ML-r²SCAN gives BaGa₄O₇ (space group P6₃/m, #176) a mean linear thermal expansion at 300 K of 6.4 ppm/K.

ML-r2SCAN, quasi-harmonic to first order gives CaB₂N₁₄ (space group Fmm2, #42) a mean linear thermal expansion at 300 K by r2SCAN of 26.4 10⁻⁶/K.

ML-r2SCAN, quasi-harmonic to first order predicts that Sc6Ga2CN (space group Fm-3m) has a mean linear thermal expansion at 300 K by r2SCAN of 8.5 10⁻⁶/K.

ML-r2SCAN+U gives SrTl₂O₄ (space group Cmc2₁, #36) a mean linear thermal expansion at 300 K of 11.7 ppm/K.